Machine-learning estimates, not calculations

{"compound": "BN", "space_group": "F-43m", "system": "single Ga atom replacing B paired with a single Na interstitial at nearest-neighbour distance", "method": "ML-HSE06", "complex binding energy with E_F at the conduction band's bottom [eV]": 1.45}
{"compound": "zinc-blende GaAs", "space_group": "F-43m", "system": "P on Ga's site next to interstitial O", "method": "ML-estimated HSE06", "binding energy (positive if they attract) (P_Ga(+2) + O_i(0) → P_Ga–O_i(+2)) [eV]": 0.28}